Machine-learning estimates, not calculations

With surrogate HSE06, we obtain for Ag on Si's site next to F on Si's site in silicon a binding energy (positive if they attract) (Ag_Si(0) + F_Si(+1) → Ag_Si–F_Si(+1)) of 2.78 eV.
Calculations on a single F interstitial immediately neighbouring one Nb atom in place of a host Hf atom in monoclinic HfO2 with ML-predicted HSE06 yield a fixed-charge binding energy (q = -2) of -0.03 eV.
With ML-predicted HSE06, we obtain for a vacancy on the O sublattice adjacent to C on the O sublattice in tetragonal rutile SnO2 a binding energy (attraction positive) for C_O(+2) + v_O(+2) → C_O–v_O(+4) of -0.42 eV.
With surrogate HSE06, we obtain for a complex of a single As atom replacing Si and the Ag-on-Si substitution at nearest-neighbour separation in α-quartz SiO2 (space group P3221) a reaction energy gain for Ag_Si(-3) + As_Si(-1) → Ag_Si–As_Si(-4) of -1.29 eV.
Calculations on P on Si's site next to interstitial Cr in 4H-SiC (space group P63mc) with estimated HSE06 yield an energy gain upon P_Si(+1) + Cr_i(+1) → P_Si–Cr_i(+2) of -0.33 eV.
With ML-HSE06, we obtain for silicon on the lanthanum site next to a Na_i interstitial in rhombohedral LaAlO3 (space group R-3c) a complex binding energy for total charge +2 of 0.49 eV.
Calculations on P occupying one O site next to one Fe atom in place of a host Al atom in α-Al2O3 with ML-estimated HSE06 yield a Fermi-level-dependent binding energy at mid-gap of 1.15 eV.
With ML-estimated HSE06, we obtain for the Mg-on-Zr substitution as a nearest neighbour of the Sn_Zr substitutional defect in monoclinic ZrO2 a binding energy for E_F pinned at the conduction band's bottom of -0.41 eV.
With ML-estimated HSE06, we obtain for a complex of an yttrium atom occupying a zirconium site and a zirconium vacancy in HfZrO4 (space group Pc) (an ordered alloy) an energy gain upon Y_Zr(0) + v_Zr(0) → Y_Zr–v_Zr(0) of 0.87 eV.
With surrogate HSE06, we obtain for Ag on Cd's site next to La on Cd's site in zinc-blende CdTe (space group F-43m) an energy gain upon Ag_Cd(-1) + La_Cd(+1) → Ag_Cd–La_Cd(0) of 0.31 eV.
Calculations on the Cd_In-Hf_In complex in bixbyite In2O3 with surrogate HSE06 yield a complex binding energy with E_F at the conduction band's bottom of 0.52 eV.
With ML-HSE06, we obtain for La on B's site next to interstitial vanadium (V, which isn't a vacancy) in cubic BAs (space group F-43m) an association energy for Fermi energy at mid-gap (isolated defects minus complex) of 0.52 eV.
Calculations on a nearest-neighbor pair of Ta replacing a Ga atom and Be substituting for Zn in InGaZnO4 (space group P2/m) (an ordered alloy) with surrogate HSE06 yield a binding energy (positive if they attract) (Be_Zn(0) + Ta_Ga(+2) → Be_Zn–Ta_Ga(+2)) of 0.21 eV.
With ML-predicted HSE06, we obtain for a complex of a potassium interstitial and an oxygen interstitial in zinc-blende BN a binding energy (positive if they attract) (Fermi level at the conduction band's bottom) of 2.4 eV.
Calculations on the Cl_Se-Si_Zn pair in sphalerite ZnSe with surrogate HSE06 yield a pair binding energy (Cl_Se(+1) + Si_Zn(+2) → Cl_Se–Si_Zn(+3)) of -1.01 eV.
With estimated HSE06, we obtain for one N atom in an interstitial position with substitutional Sn on the C site as its nearest neighbour in diamond an energy gain upon Sn_C(0) + N_i(-1) → Sn_C–N_i(-1) of 0.69 eV.
Calculations on a nearest-neighbor pair of a beryllium interstitial and germanium in place of one aluminum atom in wurtzite AlN (space group P63mc) with ML-estimated HSE06 yield a binding energy (positive if they attract) (Ge_Al(+1) + Be_i(0) → Ge_Al–Be_i(+1)) of 0.73 eV.
Calculations on the 1NN complex of an extra Cu atom between lattice sites with the Si_Ge substitutional defect in germanium with ML-predicted HSE06 yield a neutral binding energy of 0.04 eV.
With surrogate HSE06, we obtain for Mn on Ga's site next to interstitial vanadium (V, which isn't a vacancy) in wurtzite GaN (space group P63mc) a binding energy of the complex ((Mn_Ga-vanadium_i)⁺³ formed from Mn_Ga⁰ + vanadium_i⁺³, energy released on pairing) of 0.64 eV.
With ML-HSE06, we obtain for the Ba_W-Cl_S pair in bulk 2H-WS2 a complex binding energy for total charge 0 of 1.33 eV.
Calculations on Zn at a site normally held by Ca immediately neighbouring C substituting for F in CaF2 (space group Fm-3m) with ML-estimated HSE06 yield a defect-pair binding energy for C_F(-2) + Zn_Ca(0) → C_F–Zn_Ca(-2) of 1.71 eV.
With ML-predicted HSE06, we obtain for the N_Si-V_Si pair in SiGe, ordered as zinc blende (the real alloy is random) a binding energy for N_Si(+1) + v_Si(0) → N_Si–v_Si(+1) of 0.49 eV.
Calculations on a C_Mo substitution paired with O replacing a S atom in bulk 2H-MoS2 with estimated HSE06 yield an energy lowering upon pairing, C_Mo(-2) + O_S(0) → C_Mo–O_S(-2) of 0.22 eV.
With ML-HSE06, we obtain for a nearest-neighbor pair of a Nb_Y substitution and Hf replacing an Y atom in cubic Y2O3 (space group Ia-3) a binding energy (positive if they attract) (between neutral defects) of 0.24 eV.
With surrogate HSE06, we obtain for Al on In's site next to Si on As's site in In0.5Ga0.5As, with In and Ga in alternate (001) planes (the real alloy is mostly random) a stabilization energy of the pair in Al_In(0) + Si_As(-1) → Al_In–Si_As(-1) of -0.06 eV.
Calculations on the first-neighbour pair formed by an interstitial Cu atom and one Br atom in place of a host O atom in wurtzite ZnO (space group P63mc) with surrogate HSE06 yield a binding energy with the Fermi level at the conduction band's bottom of -0.38 eV.
With ML-HSE06, we obtain for a nearest-neighbor pair of a beryllium atom at an interstitial site and carbon replacing an oxygen atom in rutile GeO2 (space group P42/mnm) a binding energy (positive if they attract) (C_O(+2) + Be_i(+2) → C_O–Be_i(+4)) of -0.69 eV.